Estimates for ideal, clean interfaces

Formula	Theory	Remark	Result
I4/mcm TiSb2(101) on F-43m YNiBi(110)	surrogate r²SCAN+rVV10	this method failed a lab check: work of separation	interface separation energy 1.8 J/m²
NiAl(110) [Pm-3m] on a Co(10-11) [P6_3/mmc] substrate	surrogate r²SCAN+rVV10	-	interface separation energy 3.7 J/m²
TiN(001) in contact with VSi2(11−21)	surrogate r²SCAN+rVV10	this method has passed no lab check, and failed one on pairs that react	work of interfacial separation per unit area 1.9 J/m²
Pm-3m NdHg(110) on Pm-3m ZrRh3(111)	surrogate r²SCAN+rVV10	-	interface separation energy 3.1 J/m²
Fm-3m ZrN(100) on R-3m NaScO2(10-14)	surrogate r²SCAN+rVV10	this method failed a lab check: work of separation	interface separation energy 2.4 J/m²
Na(110) [Im-3m] on a TaN(100) [Fm-3m] substrate	surrogate r²SCAN+rVV10	-	interface separation energy 0.7 J/m²
LaGa2(10-11) [P6/mmm] on a ScAl3(110) [Pm-3m] substrate	surrogate r²SCAN+rVV10	-	interface separation energy 2.1 J/m²
P-6m2 MoC(10-10) on P42/mnm IrO2(110)	surrogate r²SCAN+rVV10	-	interface separation energy 2.7 J/m²
TaN(10-10) [P-62m] on a Zr3AlN(001) [Cmcm] substrate	surrogate r²SCAN+rVV10	-	interface separation energy 4 J/m²
R-3m Sb(0001) on Fm-3m GdSb(100)	surrogate r²SCAN+rVV10	-	interface separation energy 0.7 J/m²
Al3Sc(111) in contact with LiNbO3(11−20)	surrogate r²SCAN+rVV10	this method failed a lab check: a work of adhesion's change between two substrates	work of interfacial separation per unit area 1.5 J/m²
ScSb(100) [Fm-3m] on an Au(111) [Fm-3m] substrate	surrogate r²SCAN+rVV10	-	interface separation energy 1.6 J/m²
Zr3O(10-11) [R-3c] on an Al2O3(100) [C2/m] substrate	surrogate r²SCAN+rVV10	this method failed a lab check: work of separation	interface separation energy 1.2 J/m²
Cr3C2(001) [Pnma] on a Cu2CdGeTe4(001) [I-42m] substrate	surrogate r²SCAN+rVV10	this method failed a lab check: work of separation	interface separation energy 2.1 J/m²
P-3m1 La2O3(0001) on Pmn21 Cu2CdSiSe4(010)	surrogate r²SCAN+rVV10	-	interface separation energy 0.7 J/m²
CaCrO4(110) [I4_1/amd] on a Na3OCl(100) [Pm-3m] substrate	surrogate r²SCAN+rVV10	-	interface separation energy 0.8 J/m²